Machine-learning estimates, not calculations

estimated HSE06 run on ferroelectric orthorhombic HfO2, Na interstitial with a single O interstitial as its nearest neighbour finished: E_B (neutral) = 3.27 eV
ML-predicted HSE06 run on diamond cubic Si (Fd-3m), nearest-neighbor pair of a Mn atom at an interstitial site and Bi replacing a Si atom finished: binding energy (positive if they attract) (between neutral defects) = 0.44 eV